Estimates, from a fitted model

compound | ML-estimated effective electron mass [m₀]
Ba10.95Sr0.05Sb10: 0.72
GeC: 0.376
HgCsSb: 0.084
Te3C: 0.307
PrSiBO5: 1.44
Zn2Ge: 0.140
BrCl: 2.18
C2CuN2 (I-42d): 1.43